Estimates for ideal, clean interfaces

Within ML-r2SCAN+rVV10, an Al (110)/AlTi$_4$N$_3$ (0001) junction is found to have an ideal work of separation of 3.86 J m⁻².
Within ML-r2SCAN+rVV10, a HoTl (110)/LaCuO$_2$ (01-12) junction (remark: this method failed a lab check: work of separation) is found to have an ideal work of separation of 1.55 J m⁻².